None of the values below was calculated or measured; each is a machine-learned estimate of what the named method would yield. Some random noise has been added.

As for a pair made of a Pt interstitial defect and a Hf interstitial defect in zinc-blende GaP, the E_bind for neutral pair from neutral constituents (positive if bound) with ML-DFT-HSE06 comes out at 1.2 eV.
Within the ML-DFT-HSE06 approximation, the binding energy (cost of moving the two defects far apart, all species neutral) for a defect pair in single-layer MoSe₂ with an added F atom on top of the layer next to an added Au atom on top of the layer takes the value 2.8 eV.
We consider the vacancy–gold complex (V_{Zn}–Auᵢ) in zinc-blende ZnS (F4̄3m), for which the ML-DFT-HSE06 association energy (energy cost of separating the pair) for neutral pair from neutral constituents is 3.6 eV.
In the case of Si on As's site next to Si on As's site in zinc-blende GaAs (F-43m), the pairing energy for neutral pair from neutral constituents (positive = bound) from ML-DFT-HSE06 is -0.2 eV.
With ML-DFT-HSE06, the pair binding energy for neutral defects (energy released on pairing) for the Cr–La complex (Cr_Si–La_N) in sinoite (disilicon dinitride oxide) is about 2.81 eV.
The ML-DFT-HSE06 prediction for the pairing energy (neutral pair from neutral constituents, isolated defects minus complex) of a nearest-neighbor H_S–Ru_Mo pair in 2H-molybdenum disulfide is 1.01 eV.
The ML-DFT-HSE06 number for the binding energy (positive if they attract) (between neutral defects) of Sb incorporated on the Si sublattice adjacent to a Cr interstitial in zircon-type ZrSiO4 is 0.5 eV.
The E_b (positive means attraction) for neutral pair from neutral constituents that ML-DFT-HSE06 assigns to an Au-for-In substitution adjacent to a Ge-for-In substitution in InP (indium phosphide) is about 1.45 eV.
The predicted pair binding energy (neutral defects, energy released on pairing) for a Si substitutional on O next to a Sb substitutional on O (SiO–SbO) in θ-alumina (#12), using ML-DFT-HSE06, is 0.3 eV.
Question: For the Li–Te complex ($\mathrm{Li_{i}}$–$\mathrm{Te_{O}}$) in monoclinic Ga$_{2}$O$_{3}$, what is the complex binding energy (isolated defects minus complex) for neutral defects in ML-DFT-HSE06? Answer: -0.9 eV.
The short answer is that the ML-DFT-HSE06 binding energy (neutral defects, isolated defects minus complex) for a vacancy of Ge next to Mn on Ge's site in rutile GeO2 (P42/mnm) is 2.5 eV.
The ML-DFT-HSE06 functional places the E_bind (positive means attraction) for neutral defects for the hafnium–iron complex (Hf_i–Fe_i) in rutile stannic oxide (P42/mnm) at about -0.83 eV.
The table lists the ML-DFT-HSE06 binding energy (drop in energy from two distant neutral defects to one neutral pair) for a single Fe adatom in the first coordination shell of a single Zn adatom in single-layer MoSe₂ as 1.5 eV.
For the Sb_O–O_i pair in ordered Hf0.5Zr0.5O2 (Pc, #7, alloy with ordered site occupancy), the association energy for neutral defects (energy released on pairing) at the ML-DFT-HSE06 level of theory is about 2.7 eV.
